Surrogate-model predictions

ML-predicted r2SCAN+rVV10 predicts that silver(111)/C40-structured niobium disilicide (0001) (remark: this method has passed no lab check, and failed one on pairs that react) has an ideal work of separation (W_sep) of 2.3 J/m^2.
ML-predicted r2SCAN+rVV10 gives Ir(001) on Sr-ended SrVO3(001) (cubic perovskite structure) (remark: this method has passed no lab check, and failed one on pairs that react) an ideal work of separation (W_sep) of 1.6 J/m^2.
ML-predicted r2SCAN+rVV10 predicts that P63/mmc Os(10-10) on R-3m RbSmO2(10-11) (remark: this method failed a lab check: work of separation) has a separation work of 1.3 J/m^2.
ML-predicted r2SCAN+rVV10 gives Fm-3m Cu(111) on Pbcm PbO(100) (remark: this method failed a lab check: work of separation) a separation work of 0.8 J/m^2.
ML-predicted r2SCAN+rVV10 predicts that Pm-3m YPd3(100) on P-43m Cu3NbSe4(100) (remark: this method failed a lab check: work of separation) has a separation work of 1.6 J/m^2.
ML-predicted r2SCAN+rVV10 gives cubic holmium monotelluride (100) on top of orthorhombic cobalt monoboride (001) a separation work of 2.1 J/m^2.
ML-predicted r2SCAN+rVV10 predicts that F-43m GaP(111)B on Fm-3m CdF2(111) has a separation work of 0.8 J/m^2.
ML-predicted r2SCAN+rVV10 predicts that P42/mnm RuO2(110) on Pm-3m MgAu(100) has a separation work of 3.7 J/m^2.
ML-predicted r2SCAN+rVV10 predicts that orthorhombic germanium selenide (100) on top of orthorhombic BiCuS2(001) has a separation work of 0.4 J/m^2.
ML-predicted r2SCAN+rVV10 gives tetragonal dimolybdenum boride (001) on top of rhombohedral NaTmS2(10-14) (remark: this method failed a lab check: work of separation) a separation work of 1.9 J/m^2.
ML-predicted r2SCAN+rVV10 gives cubic iron monosilicide (100) on top of cubic lead sulfide (100) a separation work of 1.9 J/m^2.
ML-predicted r2SCAN+rVV10 predicts that orthorhombic BaAg2(112) on top of monoclinic hafnium triselenide (001) (remark: this method failed a lab check: work of separation) has a separation work of 1.2 J/m^2.
ML-predicted r2SCAN+rVV10 gives monoclinic zirconium trisulfide (001) on top of cubic barium telluride (100) a separation work of 0.3 J/m^2.
ML-predicted r2SCAN+rVV10 predicts that orthorhombic Nb2B3(010) on top of tetragonal rubidium tetrafluoroaluminate (001) (remark: this method failed a lab check: work of separation) has a separation work of 0.2 J/m^2.
ML-predicted r2SCAN+rVV10 gives hexagonal nickel antimonide (10-11) on top of tetragonal strontium orthotitanate (001) (remark: this method failed a lab check: work of separation) a separation work of 1.2 J/m^2.
ML-predicted r2SCAN+rVV10 predicts that Immm V3B4(110) on Im-3m Na(100) has a separation work of 1.4 J/m^2.